CdTe0.0625S0.9375/AlAs on a (001) InAs substrate
functional: ML-HSE06 with spin–orbit coupling
remark: this method failed a lab check
hole barrier from the first layer into the second: -0.83 eV

InP/Al0.875Ga0.125As0.6875Sb0.3125 on a (110) GaAs substrate
functional: ML-HSE06 with spin–orbit coupling
remark: this method failed a lab check
hole barrier from the first layer into the second: -0.36 eV